At the ML-r²SCAN+rVV10 with HSE06 band edges level, P-31m Ta2N(10-10) on 4H SiC(10-10) (remark: this method failed a lab check) shows a Schottky barrier to the conduction band of 1.64 eV.

According to ML-r2SCAN, the (100) surface plane of cubic CaMg₁₅Si₈ (space group F4̄3m, no. 216) has an ionization potential (IP) of 3.57 eV.